Rough figures, taken from calculations and perturbed at random

With approximate HSE06, we obtain for the 1NN complex of an extra H atom between lattice sites with Al occupying one Hf site in monoclinic HfO2 in P21/c a fixed-charge binding energy for Al_Hf(-1) + H_i(-1) → Al_Hf–H_i(-2) of 0.33 eV.